Estimated by a model fitted to DFT

crystal & space group & system & functional & result \\
\hline
β-Ga2O3 & C2/m & Al on Ga's site next to interstitial vanadium (V, which isn't a vacancy) & ML-estimated HSE & pairing energy (> 0 is attractive) for (Al$_{\mathrm{Ga}}$-vanadium$_{\mathrm{i}}$)$^{3+}$ from Al$_{\mathrm{Ga}}^{0}$ + vanadium$_{\mathrm{i}}^{3+}$ 0.02 eV \\
hexagonal La2O3 & - & Sn_La-Te_O complex & ML-predicted HSE06 & association energy for Sn_La(+1) + Te_O(+2) → Sn_La–Te_O(+3) 0.91 eV \\
bixbyite Y2O3 & - & N_O-Na_i complex & ML-predicted HSE06 & binding energy of the +5 complex -0.86 eV \\
2H-WSe2 & - & Na substituting for W next to a Cr atom at an interstitial site & ML-HSE06 & fixed-charge binding energy (q = -1) 2.66 eV \\
bulk 2H-WS2 & - & F at an interstitial site adjacent to an extra Na atom between lattice sites & ML-HSE06 & binding energy (positive if they attract) (between neutral defects) 2.13 eV \\
wurtzite GaN & - & nearest-neighbour pair of C on the Ga sublattice and the Hf_Ga substitutional defect & ML-HSE06 & binding energy (attraction positive) for C_Ga(+1) + Hf_Ga(+1) + e⁻ → C_Ga–Hf_Ga(+1) 0.55 eV \\
wurtzite ZnO & - & 1NN complex of substitutional Si on the Zn site with Ge occupying one Zn site & ML-estimated HSE06 & stabilization energy of the pair in Ge_Zn(0) + Si_Zn(+2) → Ge_Zn–Si_Zn(+2) 0.06 eV \\
rutile GeO2 & P42/mnm & substitutional tellurium on the oxygen sublattice beside silicon replacing a germanium atom & surrogate HSE06 & binding energy (positive if they attract) (Si_Ge(0) + Te_O(+1) → Si_Ge–Te_O(+1)) 0.19 eV \\